All results below come from a machine-learned surrogate that estimates what the named method would give; none is a calculation or measurement. Some random noise has been added.

Using estimated HSE06, we find that the incremental binding energy (separate cluster and interstitial minus the combined complex, all neutral) for Ge containing an extra Cu atom between lattice sites attached to a dopant-vacancy complex of composition Sn3V is 2.3 eV.
Going by estimated HSE06, the pair binding energy (energy of the isolated neutral defects minus that of the neutral pair) for germanium with a substitutional Ca atom sitting right next to interstitial Ta should be about 2.09 eV.
The estimated HSE06 pair binding energy for the nearest-neighbour pair of the In-on-Ge substitution and one P atom in place of a host Si atom in SiGe, ordered as zinc blende (the real alloy is random) (remark: all defects neutral) is 1.9 eV.
Modelling Li at an interstitial site added to the vacancy-dopant cluster P4V in silicon (remark: all defects neutral) with estimated HSE06, one finds that the interstitial trapping energy is 2.70 eV.
At the estimated HSE06 level, the pairing energy (isolated neutral defects minus neutral pair, positive if bound) for an interstitial Co atom and the Sc_Si substitutional defect side by side in silicon is 1.75 eV.
For the binding energy (neutral pair relative to its separate neutral parts, positive if bound) of Cd occupying one Ge site as a nearest neighbour of Ca at a site normally held by Ge in germanium, estimated HSE06 yields about 1.41 eV.
Turning to the defect in Si made by adding one Co atom in an interstitial position to a vacancy with one Be on neighbouring lattice sites, the estimated HSE06 interstitial binding energy (relative to the existing neutral cluster and a distant neutral interstitial, positive if bound) amounts to 3.4 eV.
